{"formula": "amorphous Fe68Co25P7", "xc": "ML-r2SCAN", "remark": "a learned potential made the glass", "formation energy per atom (E_form) [eV/atom]": 0.01}
{"formula": "Bi2Ba(210)", "sg": "Pa-3", "xc": "ML-r²SCAN+rVV10", "WF [eV]": 3.35}
{"formula": "non-crystalline Te0.54Sb0.29Mg0.17", "xc": "ML-r²SCAN with HSE06's shift", "remark": "a learned potential made the glass; this method failed a lab check", "estimated Eg (Tauc) [eV]": 1.05}
{"formula": "Re(0001)/A-type sesquioxide-structured La2O3(0001)", "xc": "ML-r²SCAN+rVV10", "remark": "this method failed a lab check", "interfacial cleavage energy [J/m2]": 1.34}